Crystal, Symmetry, Case, Theory, Remark, Result
Cd₂CsHoSiTe₆, "C222₁, No. 20", temperature: 300, ML-r2SCAN+rVV10, -, "average LTC at 300 K excluding isotope scattering, from r2SCAN Boltzmann transport calculations 0.40 W m-1 K-1"
K3Rb9Na2SnAs6, I-4m2, interstitial K, ML-r2SCAN+rVV10 with HSE06 band edges, further charges may be stable, trap level E_t − E_v (0/1+) 1.03 eV
MoS₄W, "Pm, No. 6", Nb incorporated on the Mo sublattice (Nb_Mo), ML-DD-RSH-CAM, further charges may be stable, trap level E_t − E_v (0/1+) 0.01 eV
SrZr0.5Hf0.5O3/SrSn0.25Ti0.75O3 on BiSc0.25Lu0.75O3(001), -, -, an ML model of a dielectric-dependent hybrid + SOC, this method failed a lab check, valence band step from SrSn₀.₂₅Ti₀.₇₅O₃ to SrZr₀.₅Hf₀.₅O₃ -0.62 eV
KN₃Pa₂, "P3̄m1, No. 164", (0001) slab, ML-DFT-r2SCAN, -, work function Φ 2.38 eV
AgGaS₄Si, "I4̄, No. 82", Cl incorporated on the S sublattice (Cl_S), ML-r2SCAN with HSE06 band edges, further charges may be stable, trap level E_t − E_v (0/1+) 2.50 eV
Na3VO4, I-42m, -, ML-DFT-r2SCAN, -, optical dielectric constant calculated with r2SCAN 2.59
AcCGeLu₂, "Cmcm, No. 63", -, ML-DFT-r2SCAN, -, E_f -0.60 eV/atom
BeHf6N4, P-3, (10-12) surface, ML-DFT-r2SCAN, -, work function Φ 3.29 eV
C₂F₄O₆S₄, "P2₁/c, No. 14", -, ML-r2SCAN+rVV10, -, bulk modulus B 10.3 GPa
MoN-terminated MoN (112̄0) (δ-MoN structure)–Pt (111) interface, -, -, ML-r2SCAN+rVV10, this method failed a lab check, ideal work of separation (W_sep) 3.78 J m⁻²
Cu₈Ga₃La₃, "C2/m, No. 12", (100) slab, ML-DFT-r2SCAN, -, meta-GGA (r2SCAN) adsorption energy for *H -0.66 eV
Fm-3m ErSb(100) on R-3c LaAlO3(10-14), -, -, ML-r2SCAN+rVV10 with HSE06 band edges, this method failed a lab check; 4f levels left out, n-type Schottky barrier 1.07 eV
Cs₂In₂O₆Sn, "R3̄m, No. 166", -, ML-DFT-r2SCAN, -, bulk modulus B 90 GPa
B₆Nb₅, "Cmmm, No. 65", -, ML-DFT-r2SCAN, -, shear modulus μ 218 GPa
F₄Se, "Fdd2, No. 43", (010) slab, ML-r2SCAN+rVV10, -, VBM depth below vacuum 9.29 eV